# Approximate values from a learned model for materials that may not exist (not simulated directly)

Task: estimate the ML-r2SCAN meta-GGA result for the CaMn3Te3Pt7(110) surface (space group P1).
Answer: workfunction 4.17 eV

Q: What does ML-r2SCAN+rVV10 give for bilayer SiAs2S6 (remark: this method failed a lab check)?
A: The W_sep is 0.258 J/m².

Q: What does ML-r2SCAN meta-GGA give for the (1-12) surface of Cs4La3GdO8 (space group P-1) (from the bulk band edges)?
A: The IP is 3.09 eV.

Q: What does ML-r2SCAN+rVV10 give for the SnAg5Se6(221) surface (space group C2/m)?
A: The surface energy σ is 0.54 J/m².

Q: What does ML-r2SCAN+rVV10 give for Pt(001)/MnP-type IrSi(011) (remark: this method failed a lab check)?
A: The ideal work of separation is 4.13 J/m².

Task: estimate the ML-r2SCAN meta-GGA result for Pb3Be2O8 (space group P63mc).
Answer: static relative permittivity 16.0

Q: What does ML-r2SCAN+rVV10 give for CuZn(110)/Mo-ended tungsten carbide-type MoC(0001) (remark: this method failed a lab check)?
A: The ideal work of separation is 3.81 J/m².

Task: estimate the ML-r2SCAN+rVV10 result for TaCuRb2S4 (space group P-1) (at 300 K).
Answer: isotopically pure lattice thermal conductivity 0.70 W/(m·K)

Task: estimate the ML-r2SCAN meta-GGA result for the HgMnSrP2(001) surface (space group P21/m).
Answer: surface energy σ 0.49 J/m²

Task: estimate the ML-r2SCAN+rVV10 with HSE06 band edges result for the AlF3(01-12)/Ca3VN3(100) interface.
Answer: barrier height for holes going from AlF3 to Ca3VN3 -7.25 eV

Task: estimate the ML-r2SCAN meta-GGA result for Co3Cr (space group P-6m2).
Answer: average linear thermal expansion coefficient at room temperature 13.2 10⁻⁶/K

Q: What does ML-r2SCAN with HSE06 band edges give for Zr2Cu on GaAs(001) (remark: this method failed a lab check)?
A: The n-SBH is 0.44 eV.